Ba2Ag2SbAs (space group P-6m2), neutral silver-site vacancy, under silver-rich conditions by ML-r2SCAN+rVV10 => formation energy E_f 0.1 eV
InSn7 (space group P-43m), neutral indium-site vacancy, under indium-rich conditions by ML-r2SCAN => formation energy E_f 1.3 eV
YInTa (space group P63/mmc), neutral yttrium-site vacancy, under yttrium-rich conditions by ML-r2SCAN => formation energy E_f 2.6 eV
AgGeAsS (space group R3m), neutral sulfur-site vacancy, under sulfur-rich conditions by ML-r2SCAN => formation energy E_f 1.3 eV
Gd4CoAt5 (space group P-1), neutral astatine-site vacancy, under astatine-rich conditions by ML-r2SCAN => formation energy E_f 2.6 eV
Ta4MoC4 (space group P321), neutral molybdenum-site vacancy, under molybdenum-rich conditions by ML-r2SCAN => formation energy E_f 2.5 eV
Hf4MgZn3As4N4 (space group P-1), neutral N vacancy, N-rich by ML-r2SCAN => formation energy E_f 4.1 eV
Nb3Ag2 (space group P4/mbm), neutral niobium-site vacancy, under niobium-rich conditions by ML-r2SCAN => formation energy E_f 2.2 eV
Sr2MnPtO6 (space group P21/c), neutral O vacancy, O-rich by ML-r2SCAN+U => formation energy E_f 2.4 eV
ordered Mg0.8Zn0.2Se (space group P21), neutral selenium-site vacancy, under selenium-rich conditions by ML-r2SCAN+rVV10 => formation energy E_f 4.2 eV
DyMn4Si2 (space group P42/mnm), neutral silicon-site vacancy, under silicon-rich conditions by ML-r2SCAN => formation energy E_f 2.9 eV
Ba4TiIr3O12 (space group R-3m), neutral oxygen-site vacancy, under oxygen-rich conditions by ML-r2SCAN => formation energy E_f 3.1 eV
Np2Zn4O9 (space group Pbam), neutral oxygen-site vacancy, under oxygen-rich conditions by ML-r2SCAN+U => formation energy E_f 3.6 eV
FeB4 (iron tetraboride) (space group Pnnm), neutral boron-site vacancy, under boron-rich conditions by ML-r2SCAN => formation energy E_f 0.3 eV
Bi3Ir3Si11 (space group Pn-3), neutral silicon-site vacancy, under silicon-rich conditions by ML-r2SCAN => formation energy E_f 1.1 eV
Bi2ScInO6 (space group R3), neutral oxygen-site vacancy, under oxygen-rich conditions by ML-r2SCAN+U => formation energy E_f 4.2 eV
Zr4CuC2Si (space group R-3m), neutral silicon-site vacancy, under silicon-rich conditions by ML-r2SCAN => formation energy E_f 1.7 eV
LiYSiO4 (space group Cc), neutral O vacancy, O-rich by ML-r2SCAN => formation energy E_f 6.1 eV
AgNi2IO6 (space group R3), neutral oxygen-site vacancy, under oxygen-rich conditions by ML-r2SCAN => formation energy E_f 1.6 eV
LiLa4PdO8 (space group Cmmm), neutral O vacancy, O-rich by ML-r2SCAN => formation energy E_f 2.1 eV
Ba2SiSe4 (space group P21/m), neutral selenium-site vacancy, under selenium-rich conditions by ML-r2SCAN => formation energy E_f 2.6 eV
Ca6Y2Ga4Si3Ni (space group R-3m), neutral Ca vacancy, Ca-rich by ML-r2SCAN => formation energy E_f 1.7 eV
YNiAl4In2 (space group R-3m), neutral Ni vacancy, Ni-rich by ML-r2SCAN => formation energy E_f 2.3 eV
Pd2PtBi2In (space group P63/mmc), neutral platinum-site vacancy, under platinum-rich conditions by ML-r2SCAN+rVV10 => formation energy E_f 0.7 eV
TaSn3 (space group I4/mmm), neutral tantalum-site vacancy, under tantalum-rich conditions by ML-r2SCAN => formation energy E_f 0.6 eV
Mg15Zn4CoSe3S17 (space group P21/c), neutral magnesium-site vacancy, under magnesium-rich conditions by ML-r2SCAN => formation energy E_f 4.8 eV
La3ZnAlO7 (space group P63), neutral O vacancy, O-rich by ML-r2SCAN => formation energy E_f 5.1 eV
CeTiO4 (space group I41/amd), neutral oxygen-site vacancy, under oxygen-rich conditions by ML-r2SCAN => formation energy E_f 4.2 eV
Cd2As3RhS6O (space group P-1), neutral arsenic-site vacancy, under arsenic-rich conditions by ML-r2SCAN+rVV10 => formation energy E_f 1.9 eV
BiNi2VO6 (space group Cmcm), neutral nickel-site vacancy, under nickel-rich conditions by ML-r2SCAN => formation energy E_f 4.3 eV
Ca28Al7Te25P7 (space group P63/mmc), neutral tellurium-site vacancy, under tellurium-rich conditions by ML-r2SCAN+rVV10 => formation energy E_f 4.0 eV
MgHfNiRh (space group F-43m), neutral magnesium-site vacancy, under magnesium-rich conditions by ML-r2SCAN => formation energy E_f 1.8 eV